## interface of InP with Al<sub>0.875</sub>Ga<sub>0.125</sub>As (substrate: InP(001))
ML-HSE06 + spin-orbit coupling results
remark: this method failed a lab check
conduction-band edge of Al<sub>0.875</sub>Ga<sub>0.125</sub>As above that of InP: 0.4 eV

## AlAs/MgSe on GaAs(110)
ML-HSE06 + spin-orbit coupling results
remark: this method failed a lab check
conduction-band edge of MgSe above that of AlAs: 0.1 eV

## interface of In<sub>0.5625</sub>Al<sub>0.25</sub>Ga<sub>0.1875</sub>As<sub>0.25</sub>P<sub>0.75</sub> with In<sub>0.4375</sub>Al<sub>0.5625</sub>As (substrate: GaSb(001))
ML-HSE06 + spin-orbit coupling results
remark: this method failed a lab check
conduction-band edge of In<sub>0.4375</sub>Al<sub>0.5625</sub>As above that of In<sub>0.5625</sub>Al<sub>0.25</sub>Ga<sub>0.1875</sub>As<sub>0.25</sub>P<sub>0.75</sub>: 0.1 eV

## interface of In<sub>0.6875</sub>Ga<sub>0.3125</sub>As with MgS<sub>0.25</sub>Se<sub>0.5625</sub>Te<sub>0.1875</sub> (substrate: In<sub>0.75</sub>Al<sub>0.25</sub>As(001))
ML-HSE06 + spin-orbit coupling results
remark: this method failed a lab check
conduction-band edge of MgS<sub>0.25</sub>Se<sub>0.5625</sub>Te<sub>0.1875</sub> above that of In<sub>0.6875</sub>Ga<sub>0.3125</sub>As: 1.3 eV

## interface of In<sub>0.5</sub>Ga<sub>0.5</sub>As with Al<sub>0.5625</sub>Ga<sub>0.4375</sub>As<sub>0.4375</sub>Sb<sub>0.5625</sub> (substrate: InAs<sub>0.8125</sub>Sb<sub>0.1875</sub>(001))
ML-HSE06 + spin-orbit coupling results
remark: this method failed a lab check
conduction-band edge of Al<sub>0.5625</sub>Ga<sub>0.4375</sub>As<sub>0.4375</sub>Sb<sub>0.5625</sub> above that of In<sub>0.5</sub>Ga<sub>0.5</sub>As: 1.0 eV

## interface of In<sub>0.5</sub>Al<sub>0.5</sub>As with Si<sub>0.125</sub>Ge<sub>0.875</sub> (substrate: GaAs<sub>0.75</sub>P<sub>0.25</sub>(001))
ML-HSE06 + spin-orbit coupling results
remark: this method failed a lab check
conduction-band edge of Si<sub>0.125</sub>Ge<sub>0.875</sub> above that of In<sub>0.5</sub>Al<sub>0.5</sub>As: 0.0 eV

## interface of Zn<sub>0.375</sub>Cd<sub>0.625</sub>Se with MgTe (substrate: CdTe(001))
ML-HSE06 + spin-orbit coupling results
remark: this method failed a lab check
conduction-band edge of MgTe above that of Zn<sub>0.375</sub>Cd<sub>0.625</sub>Se: 1.6 eV

## interface of GaP<sub>0.375</sub>Sb<sub>0.625</sub> with InAs (substrate: In<sub>0.625</sub>Al<sub>0.375</sub>As(001))
ML-HSE06 + spin-orbit coupling results
remark: this method failed a lab check
conduction-band edge of InAs above that of GaP<sub>0.375</sub>Sb<sub>0.625</sub>: -0.8 eV

## interface of ZnO with Al<sub>0.8125</sub>Ga<sub>0.1875</sub>N (substrate: AlN(0001))
ML-HSE06 + spin-orbit coupling results
remark: this method failed a lab check
conduction-band edge of Al<sub>0.8125</sub>Ga<sub>0.1875</sub>N above that of ZnO: 1.5 eV

## interface of Si<sub>0.3125</sub>Ge<sub>0.6875</sub> with Ge<sub>0.90625</sub>Sn<sub>0.09375</sub> (substrate: Si<sub>0.5</sub>Ge<sub>0.5</sub>(001))
ML-HSE06 + spin-orbit coupling results
remark: this method failed a lab check
conduction-band edge of Ge<sub>0.90625</sub>Sn<sub>0.09375</sub> above that of Si<sub>0.3125</sub>Ge<sub>0.6875</sub>: 0.0 eV

## interface of Hg<sub>0.25</sub>Zn<sub>0.75</sub>S<sub>0.0625</sub>Te<sub>0.9375</sub> with In<sub>0.875</sub>Ga<sub>0.125</sub>As (substrate: InP(001))
ML-HSE06 + spin-orbit coupling results
remark: this method failed a lab check
conduction-band edge of In<sub>0.875</sub>Ga<sub>0.125</sub>As above that of Hg<sub>0.25</sub>Zn<sub>0.75</sub>S<sub>0.0625</sub>Te<sub>0.9375</sub>: -1.0 eV

## Hg0.6875Cd0.3125Te/Hg0.6875Cd0.125Mg0.1875S0.0625Te0.9375 on CdTe(001)
ML-HSE06 + spin-orbit coupling results
remark: this method failed a lab check
conduction-band edge of Hg<sub>0.6875</sub>Cd<sub>0.125</sub>Mg<sub>0.1875</sub>S<sub>0.0625</sub>Te<sub>0.9375</sub> above that of Hg<sub>0.6875</sub>Cd<sub>0.3125</sub>Te: 0.1 eV

## interface of Al<sub>0.4375</sub>Ga<sub>0.5625</sub>N with In<sub>0.0625</sub>Al<sub>0.9375</sub>N (substrate: GaN(0001))
ML-HSE06 + spin-orbit coupling results
remark: this method failed a lab check
conduction-band edge of In<sub>0.0625</sub>Al<sub>0.9375</sub>N above that of Al<sub>0.4375</sub>Ga<sub>0.5625</sub>N: 0.5 eV

## interface of In<sub>0.875</sub>Al<sub>0.125</sub>As<sub>0.125</sub>P<sub>0.875</sub> with In<sub>0.25</sub>Al<sub>0.75</sub>As<sub>0.5</sub>P<sub>0.5</sub> (substrate: InP(001))
ML-HSE06 + spin-orbit coupling results
remark: this method failed a lab check
conduction-band edge of In<sub>0.25</sub>Al<sub>0.75</sub>As<sub>0.5</sub>P<sub>0.5</sub> above that of In<sub>0.875</sub>Al<sub>0.125</sub>As<sub>0.125</sub>P<sub>0.875</sub>: 0.2 eV

## interface of In<sub>0.25</sub>Ga<sub>0.75</sub>As with In<sub>0.75</sub>Ga<sub>0.25</sub>P (substrate: GaAs<sub>0.75</sub>P<sub>0.25</sub>(110))
ML-HSE06 + spin-orbit coupling results
remark: this method failed a lab check
conduction-band edge of In<sub>0.75</sub>Ga<sub>0.25</sub>P above that of In<sub>0.25</sub>Ga<sub>0.75</sub>As: 0.1 eV

## interface of Si<sub>0.1875</sub>Ge<sub>0.8125</sub> with Si<sub>0.96875</sub>Sn<sub>0.03125</sub> (substrate: Si<sub>0.25</sub>Ge<sub>0.75</sub>(001))
ML-HSE06 + spin-orbit coupling results
remark: this method failed a lab check
conduction-band edge of Si<sub>0.96875</sub>Sn<sub>0.03125</sub> above that of Si<sub>0.1875</sub>Ge<sub>0.8125</sub>: -0.7 eV

## interface of InAs<sub>0.1875</sub>P<sub>0.8125</sub> with Al<sub>0.4375</sub>Ga<sub>0.5625</sub>As (substrate: AlP(001))
ML-HSE06 + spin-orbit coupling results
remark: this method failed a lab check
conduction-band edge of Al<sub>0.4375</sub>Ga<sub>0.5625</sub>As above that of InAs<sub>0.1875</sub>P<sub>0.8125</sub>: 0.5 eV

## interface of In<sub>0.9375</sub>Al<sub>0.0625</sub>As<sub>0.875</sub>Sb<sub>0.125</sub> with Al<sub>0.25</sub>Ga<sub>0.75</sub>Sb (substrate: AlP(001))
ML-HSE06 + spin-orbit coupling results
remark: this method failed a lab check
conduction-band edge of Al<sub>0.25</sub>Ga<sub>0.75</sub>Sb above that of In<sub>0.9375</sub>Al<sub>0.0625</sub>As<sub>0.875</sub>Sb<sub>0.125</sub>: 0.5 eV

## interface of In<sub>0.375</sub>Ga<sub>0.625</sub>As<sub>0.375</sub>Sb<sub>0.625</sub> with In<sub>0.625</sub>Al<sub>0.1875</sub>Ga<sub>0.1875</sub>As<sub>0.125</sub>Sb<sub>0.875</sub> (substrate: GaSb(001))
ML-HSE06 + spin-orbit coupling results
remark: this method failed a lab check
conduction-band edge of In<sub>0.625</sub>Al<sub>0.1875</sub>Ga<sub>0.1875</sub>As<sub>0.125</sub>Sb<sub>0.875</sub> above that of In<sub>0.375</sub>Ga<sub>0.625</sub>As<sub>0.375</sub>Sb<sub>0.625</sub>: 0.4 eV

## interface of ZnS<sub>0.25</sub>Se<sub>0.25</sub>Te<sub>0.5</sub> with Hg<sub>0.3125</sub>Mg<sub>0.6875</sub>S<sub>0.875</sub>Te<sub>0.125</sub> (substrate: InP(001))
ML-HSE06 + spin-orbit coupling results
remark: this method failed a lab check
conduction-band edge of Hg<sub>0.3125</sub>Mg<sub>0.6875</sub>S<sub>0.875</sub>Te<sub>0.125</sub> above that of ZnS<sub>0.25</sub>Se<sub>0.25</sub>Te<sub>0.5</sub>: -0.7 eV

## interface of In<sub>0.375</sub>Al<sub>0.625</sub>As<sub>0.4375</sub>Sb<sub>0.5625</sub> with In<sub>0.5625</sub>Ga<sub>0.4375</sub>As<sub>0.8125</sub>Sb<sub>0.1875</sub> (substrate: In<sub>0.25</sub>Ga<sub>0.75</sub>As(001))
ML-HSE06 + spin-orbit coupling results
remark: this method failed a lab check
conduction-band edge of In<sub>0.5625</sub>Ga<sub>0.4375</sub>As<sub>0.8125</sub>Sb<sub>0.1875</sub> above that of In<sub>0.375</sub>Al<sub>0.625</sub>As<sub>0.4375</sub>Sb<sub>0.5625</sub>: -0.7 eV

## AlSb/Al0.25Ga0.75Sb on In0.0625Al0.9375Sb(001)
ML-HSE06 + spin-orbit coupling results
remark: this method failed a lab check
conduction-band edge of Al<sub>0.25</sub>Ga<sub>0.75</sub>Sb above that of AlSb: -0.4 eV

## interface of Al<sub>0.375</sub>Ga<sub>0.625</sub>As<sub>0.6875</sub>P<sub>0.3125</sub> with GaAs<sub>0.5625</sub>Sb<sub>0.4375</sub> (substrate: GaAs(001))
ML-HSE06 + spin-orbit coupling results
remark: this method failed a lab check
conduction-band edge of GaAs<sub>0.5625</sub>Sb<sub>0.4375</sub> above that of Al<sub>0.375</sub>Ga<sub>0.625</sub>As<sub>0.6875</sub>P<sub>0.3125</sub>: -0.1 eV

## interface of In<sub>0.3125</sub>Ga<sub>0.6875</sub>P with Si<sub>0.75</sub>Ge<sub>0.25</sub> (substrate: Si(110))
ML-HSE06 + spin-orbit coupling results
remark: this method failed a lab check
conduction-band edge of Si<sub>0.75</sub>Ge<sub>0.25</sub> above that of In<sub>0.3125</sub>Ga<sub>0.6875</sub>P: -0.3 eV